Predictions of a model fitted to DFT for known or invented materials (not simulated directly):

[ML-r²SCAN] TiTa4C5 (I4/m), (310) surface: surface energy per unit area = 1.8 J m-2
[ML-r²SCAN] tetragonal VCoNiZn(001) slab (#99): surface energy per unit area = 2.0 J m-2